Values estimated by a neural network for possibly hypothetical materials (not calculations)

Q: What does ML-r2SCAN give for Cu₃Sc₆Lu₃Sm₂Pr in Pm?
A: The absorption cross section per unit volume of a small sphere in water from 400 to 700 nm is 19 μm²/μm³.

Q: What does ML-r2SCAN give for ScPdAuIn intermetallic in F4̄3m?
A: The absorption cross section per unit volume of a small sphere in water from 400 to 700 nm is 25 μm²/μm³.

Task: estimate the ML-r2SCAN result for Al₂V₂Rh intermetallic in I4/mmm.
Answer: absorption cross section per unit volume of a small sphere in water from 400 to 700 nm 11 μm²/μm³

Q: What does ML-r2SCAN give for Mn₂BiSb (manganese bismuth antimonide) in Pnma?
A: The absorption cross section per unit volume of a small sphere in water from 400 to 700 nm is 17 μm²/μm³.

Q: What does ML-r²SCAN+rVV10 give for La₃Bi₂Se (lanthanum bismuth selenide) in P3̄m1?
A: The absorption cross section per unit volume of a small sphere in water from 400 to 700 nm is 12 μm²/μm³.

Task: estimate the ML-r2SCAN result for Fe₃Pd₂Si (iron palladium silicide) in P4/mmm.
Answer: absorption cross section per unit volume of a small sphere in water from 400 to 700 nm 17 μm²/μm³

Q: What does ML-r²SCAN+rVV10 give for Pd₄PtBi₃Sb (palladium platinum bismuth antimonide) in P4mm?
A: The absorption cross section per unit volume of a small sphere in water from 400 to 700 nm is 16 μm²/μm³.

Q: What does ML-r²SCAN+rVV10 give for PdTe₄ (palladium telluride) in Pmna?
A: The absorption cross section per unit volume of a small sphere in water from 400 to 700 nm is 15 μm²/μm³.

Q: What does ML-r2SCAN give for CaGa₇ intermetallic in Fm3̄m?
A: The absorption cross section per unit volume of a small sphere in water from 400 to 700 nm is 4.4 μm²/μm³.

Q: What does ML-r2SCAN give for Ca₅Rh₂Sc₅ intermetallic in C2/m?
A: The absorption cross section per unit volume of a small sphere in water from 400 to 700 nm is 29 μm²/μm³.

Task: estimate the ML-r2SCAN result for MnGe₂ (manganese germanide) in Cmmm.
Answer: absorption cross section per unit volume of a small sphere in water from 400 to 700 nm 11 μm²/μm³

Q: What does ML-r2SCAN give for HfNiSiP in P4/nmm?
A: The absorption cross section per unit volume of a small sphere in water from 400 to 700 nm is 14 μm²/μm³.